These calculated values have been blurred a little, so none is exact

approximate hybrid DFT (HSE06) gives the complex formed by the carbon self-interstitial and silicon-site gallium in 4H-CSi (remark: at or just beyond a band edge in HSE06) a (+1/+3) defect level above the top of the valence band of 0.14 eV.
approximate hybrid DFT (HSE06) gives the complex formed by aluminum-site hafnium and aluminum-site calcium in 2H-AlN (remark: at or just beyond a band edge in HSE06) a (-2/-1) defect level above the top of the valence band of 6.01 eV.
approximate hybrid DFT (HSE06) gives Cl on O's site next to a vacancy of Cu in Cu2O (Pn-3m) a (-1/0) defect level above the top of the valence band of 2.31 eV.
approximate hybrid DFT (HSE06) gives the complex formed by yttrium-site silicon and oxygen-site fluorine in cubic O3Y2 (Ia-3) a (-1/0) defect level above the top of the valence band of 5.21 eV.
approximate hybrid DFT (HSE06) predicts that the complex formed by the nitrogen self-interstitial and nitrogen-site sulfur in wurtzite GaN (remark: the host may rearrange around S_N–N_i(+2)) has a (+1/+2) defect level above the top of the valence band of 0.72 eV.
approximate hybrid DFT (HSE06) gives the complex formed by gallium-site iron and oxygen-site carbon in monoclinic Ga2O3 a (-2/-1) defect level above the top of the valence band of 4.43 eV.
approximate hybrid DFT (HSE06) predicts that the complex formed by interstitial hydrogen and oxygen-site fluorine in theta-Al2O3 (C2/m) has a (-2/0) defect level above the top of the valence band of 5.88 eV.
approximate hybrid DFT (HSE06) gives F on O's site next to Ti on Mg's site in MgO (Fm-3m) a (+1/+2) defect level above the top of the valence band of 4.35 eV.